The following values are all machine-learning estimates of the named functional's results, rather than calculations or measurements. Some random noise has been added.

Method: ML-estimated HSE06; property: E_bind (energy cost of separating the pair) for neutral pair from neutral constituents; structure: As on Ge's site next to Hf on Ge's site in diamond-cubic Ge (Fd-3m); value: about 1.4 eV.
Evaluating the binding energy Eb (neutral pair from neutral constituents, energy cost of separating the pair) for the tantalum–tungsten complex (Ta(i)–W(i)) in zircon (ZrSiO4) with ML-estimated HSE06 gives 0.9 eV.
The ML-estimated HSE06 data give the complex binding energy (neutral defects, positive means attraction) for Nb on In's site next to Se on P's site in zinc-blende InP (F-43m) as about 0.3 eV.
Entry for substitutional silicon at the interface between Nb and Ge (111) (remark: an idealized interface): ML-estimated r2SCAN segregation energy (energy change on moving the dopant from inside the semiconductor to its most stable interface site) = -0.4 eV.
